Machine-learning estimates, not calculations

{"formula": "Li(111) with a TiN(100) overlayer", "xc": "estimated r2SCAN+rVV10", "ideal work of separation (W_sep) [J m-2]": 1.36}
{"formula": "RhSi(100) with a V2B3(010) overlayer", "xc": "estimated r2SCAN+rVV10", "ideal work of separation (W_sep) [J m-2]": 4.01}
{"formula": "cubic C(111) with a Pd2Si(0001) overlayer", "xc": "estimated r2SCAN+rVV10", "remark": "this method failed a lab check: work of separation", "ideal work of separation (W_sep) [J m-2]": 4.08}
{"formula": "NaYS2(0001) with a GaAs(111)B overlayer", "xc": "estimated r2SCAN+rVV10", "ideal work of separation (W_sep) [J m-2]": 0.78}
{"formula": "YMg(100) with a Co2Al9(001) overlayer", "xc": "estimated r2SCAN+rVV10", "ideal work of separation (W_sep) [J m-2]": 2.76}
{"formula": "RbI(100) with a ZrH2(101) overlayer", "xc": "estimated r2SCAN+rVV10", "remark": "this method failed a lab check: work of separation", "ideal work of separation (W_sep) [J m-2]": 0.28}
{"formula": "Cmcm NiB(110) on P-62m SrAs(10-10)", "xc": "estimated r2SCAN+rVV10", "remark": "this method failed a lab check: work of separation", "ideal work of separation (W_sep) [J m-2]": 1.93}
{"formula": "RuSb2(101) with a VP(10-10) overlayer", "xc": "estimated r2SCAN+rVV10", "remark": "this method failed a lab check: work of separation", "ideal work of separation (W_sep) [J m-2]": 1.82}
{"formula": "Y2BiO2(101) with a HfTe5(010) overlayer", "xc": "estimated r2SCAN+rVV10", "ideal work of separation (W_sep) [J m-2]": 0.82}
{"formula": "Fm-3m Pd(100) on Amm2 KNbO3(100)", "xc": "estimated r2SCAN+rVV10", "remark": "this method failed a lab check: work of separation", "ideal work of separation (W_sep) [J m-2]": 0.53}
{"formula": "LuPd(110) with a NiSi(001) overlayer", "xc": "estimated r2SCAN+rVV10", "ideal work of separation (W_sep) [J m-2]": 3.09}
{"formula": "HfN(100) with a Ti(10-10) overlayer", "xc": "estimated r2SCAN+rVV10", "ideal work of separation (W_sep) [J m-2]": 3.62}
{"formula": "PbTe(100) with a Lu2O3(100) overlayer", "xc": "estimated r2SCAN+rVV10", "ideal work of separation (W_sep) [J m-2]": 0.79}
{"formula": "HfC(100) with a SrHg(100) overlayer", "xc": "estimated r2SCAN+rVV10", "ideal work of separation (W_sep) [J m-2]": 1.44}
{"formula": "Ag2BaGeS4(100) with a Ti2O(0001) overlayer", "xc": "estimated r2SCAN+rVV10", "remark": "this method failed a lab check: work of separation", "ideal work of separation (W_sep) [J m-2]": 2.87}
{"formula": "NiF2(100) with a PdS(001) overlayer", "xc": "estimated r2SCAN+rVV10", "ideal work of separation (W_sep) [J m-2]": 0.48}